Zn16Si8O31S [P1] by ML-r2SCAN → shear modulus 38.9 GPa
C14H12INTe [#2] by ML-r2SCAN → shear modulus 4.06 GPa
V8Cr2FeNi7Pd [#107] by ML-r2SCAN → shear modulus 79 GPa
Li10BaSn12 [#217] by ML-r2SCAN → shear modulus 18.1 GPa
Mn3Ru [#123] by ML-r2SCAN → shear modulus 78 GPa
CaIrH3 [#63] by ML-r2SCAN → shear modulus 43.9 GPa
Cd3Te2Se [#44] by ML-r²SCAN+rVV10 → shear modulus 13.9 GPa
HfAu2Al [#12] by ML-r2SCAN → shear modulus 47.6 GPa